{"compound": "Li9Ce2BiBr18", "space_group": "P1, triclinic", "method": "ML-HSE", "predicted E_gap [eV]": 4.0}
{"compound": "GdBiCo2O8", "space_group": "Imm2", "system": "(010) surface", "method": "ML-r2SCAN+U", "specific surface energy [J/m^2]": 0.7}
{"compound": "CdAlSbSe", "space_group": "Pmn21, orthorhombic", "method": "ML-r2SCAN+rVV10", "predicted E_gap [eV]": 1.2}
{"compound": "amorphous C60Al40 oxide", "method": "ML-r2SCAN with HSE06's shift", "remark": "a learned potential made the glass; this method failed a lab check", "predicted E_Tauc [eV]": 6.5}